Estimates, from a fitted model

# ML-estimated Young's modulus [GPa]; ML-estimated heat of formation [eV/atom]; ML-estimated modulus of compression [GPa]; ML-estimated coefficient of thermal conductivity [W/(cm K)]; ML-estimated hardness [GPa]
BPd (Pm-3m) is 180 -0.16 200 0.376 9
MnHfMo is 190 -0.17 180 0.133 8
Li5AlGe2 is 72 -0.37 38.1 0.0267 3.3
BaFe2H14N2 (Pnc2, no. 30) is 46 -0.21 27.8 0.0190 2.3
AlZr2N is 240 -1.2 157 0.283 4.5
HfIr2 is 330 -0.72 272 0.116 9
As2Pd5 is 75 -0.41 151 0.104 3.4
TaMnCd is 170 0.00 125 0.118 4.0
Ta2V2.9Si1.1 is 270 -0.38 204 0.143 13
Ta0.33Fe0.22Al0.27Ga0.18 is 260 -0.36 187 0.067 11
Ta0.33Al0.2156Fe0.45O0.0044 is 280 -0.29 209 0.096 14
SmGa2.56Fe9.44 (Immm, no. 71) is 160 -0.17 119 0.115 6.7
Gd2.95Eu0.05SbO3 is 100 -3.0 93 0.0154 5.6
V3InN is 190 -0.60 167 0.068 6.3
Sc0.37Yb1.63Si2O7 is 190 -3.5 154 0.0392 11
Zr2CO is 300 -2.1 216 0.371 14
HgS4AuRh is 69 -0.32 71 0.0148 2.6
Er2Al2Fe2Ge6O21 is 150 -2.4 151 0.0349 9
Lu0.25Sm0.75 is 52 -0.06 39.6 0.081 0.65
Ta0.46Fe0.54 is 280 -0.15 244 0.074 17
SnPd5 is 140 -0.36 167 0.375 3.2
NdZrScO5 is 200 -3.8 151 0.0272 10
LuMn6Al0.32Sn5.68 is 120 -0.20 69 0.070 3.8
Ir0.9Cu0.1 is 430 0.03 317 0.90 2.9
Lu2Sb2As2O9 is 73 -2.2 58 0.0175 3.9
Mn2GaB2 is 230 -0.35 129 0.116 7.1
Ta0.11Fe0.89 (P63/mmc, no. 194) is 230 -0.06 166 0.149 7.9
YC6 is 250 -0.08 142 0.417 19
LuTmErNdSi4O14 is 170 -3.5 153 0.0285 9
Tb3Hf2C2N3 is 290 -1.5 181 0.131 15
CaTi4Cd3O12 is 220 -2.8 189 0.0210 8
BaPbS3 is 47 -1.1 38.4 0.0077 1.4